## GaTh<sub>3</sub>ScN<sub>3</sub> (space group Pm-3m)
ML-HSE06 hybrid DFT results
formation energy per atom: -1.37 eV atom⁻¹

## NpGd<sub>3</sub>O<sub>4</sub>Br<sub>4</sub> (space group Amm2)
ML-r2SCAN meta-GGA results
ε<sub>∞</sub>: 4.53

## Al<sub>2</sub>S<sub>3</sub> (space group R-3c), sulfur-on-aluminum antisite defect (S<sub>Al</sub>), in the growth that favours it most
ML-r2SCAN with HSE06 band edges results
remark: further charges may be stable
E<sub>form</sub> (E<sub>F</sub> at midgap): 2.53 eV

## BiPt<sub>2</sub>Zr<sub>2</sub> (space group P4/mbm)
ML-r2SCAN meta-GGA results
formation energy per atom: -0.89 eV atom⁻¹

## BeErRbCl<sub>6</sub> (space group P3)
ML-r2SCAN+rVV10 results
m<sub>e</sub>*: 4.5 m₀

## SnSr<sub>3</sub>Ba<sub>3</sub>O<sub>8</sub> (space group Fm-3m)
ML-HSE06 hybrid DFT results
ε<sub>∞</sub>: 3.41

## non-crystalline 38.3Ta<sub>2</sub>O<sub>5</sub>-19.1Sc<sub>2</sub>O<sub>3</sub>-16.5Y<sub>2</sub>O<sub>3</sub>-26.1SiO<sub>2</sub> (mol%)
ML-r2SCAN meta-GGA results
remark: a learned potential made the glass
energy of formation: -3.23 eV atom⁻¹

## Zn<sub>8</sub>VTi<sub>3</sub> (space group R3m)
ML-r2SCAN meta-GGA results
bare plasma frequency ω<sub>pl</sub>: 2.46 eV

## non-crystalline 80HfO<sub>2</sub>-8.1P<sub>2</sub>O<sub>5</sub>-11.9SrO (mol%)
ML-r2SCAN+rVV10 results
remark: a learned potential made the glass
E: 111 GPa

## interface of β-(Al<sub>x</sub>In<sub>1−x</sub>)<sub>2</sub>O<sub>3</sub> (x = 0.75) with β-(Al<sub>x</sub>Ga<sub>1−x</sub>)<sub>2</sub>O<sub>3</sub> (x = 0.375) (substrate: β-Al<sub>0.5</sub>Ga<sub>1.5</sub>O<sub>3</sub>(001))
an ML model of a dielectric-dependent hybrid + spin-orbit coupling results
remark: this method failed a lab check
valence-band offset (β-Al<sub>1.5</sub>In<sub>0.5</sub>O<sub>3</sub> minus β-Al<sub>0.75</sub>Ga<sub>1.25</sub>O<sub>3</sub>): -0.13 eV

## ordered Cs<sub>0.5</sub>Na<sub>0.5</sub>SbSe<sub>2</sub> (space group P1), (-122) surface
ML-r2SCAN+rVV10 results
surface energy per unit area: 0.25 J/m2

## ScVB4 (space group Pbam), (010) surface
ML-r2SCAN meta-GGA results
electron work function: 4.62 eV

## InP/In0.5625Al0.25Ga0.1875As on InAs(001)
ML-HSE06 + spin-orbit coupling results
remark: this method failed a lab check
valence-band offset (InP minus In<sub>0.5625</sub>Al<sub>0.25</sub>Ga<sub>0.1875</sub>As): -0.25 eV

## Mo<sub>2</sub>GaC(0001) [P6<sub>3</sub>/mmc] on NiWO<sub>4</sub>(120) [P2/c]
ML-r2SCAN+rVV10 with HSE06 band edges results
remark: this method failed a lab check
barrier height Φ<sub>Bn</sub>: 0.82 eV

## amorphous Sb82Ti18 oxide
ML-r2SCAN meta-GGA results
remark: a learned potential made the glass
predicted band gap including tail states: 2.52 eV

## HfNa<sub>2</sub>RbF<sub>8</sub> (space group P2/m)
ML-r2SCAN meta-GGA results
m<sub>e</sub>*: 21.9 m₀